Approximate values from a learned model for known or invented materials:

Within ML-r²SCAN, CaMgF₄ (#14) (remark: without LO-TO splitting) is found to have a top optical phonon of 530 cm-1. CaSn(BO3)2 (R-3) was studied in ML-r²SCAN (remark: without LO-TO splitting), where its top optical phonon equals 1244 cm-1.